| compound | space group | system | functional | ionization potential [eV] |
|---|---|---|---|---|
| (111)-oriented CsAlO2 surface | Fd-3m | - | ML-r2SCAN meta-GGA | 3.11 |
| (10-10)-oriented BaMn(CO3)F2 surface | P6_3/m | - | ML-r2SCAN+U | 4.69 |
| (001)-oriented La4Lu3InO12 surface | P2_1 | - | ML-r2SCAN meta-GGA | 5.01 |
| (101)-oriented CuSiO3 surface | P2_1/m | - | ML-r2SCAN+U+rVV10 | 7.21 |
| (110)-oriented pyrochlore Mn2Lu2O7 surface | - | - | ML-r2SCAN meta-GGA | 5.21 |
| (10-12)-oriented ZrTi2O6 surface | P-31m | - | ML-r2SCAN meta-GGA | 7.38 |
| MgZn16Hg3S20 | P21212 | (001) surface | ML-r2SCAN+rVV10 | 6.13 |
| (100)-oriented GaAl4N5 surface | P2_1 | - | ML-r2SCAN meta-GGA | 5.86 |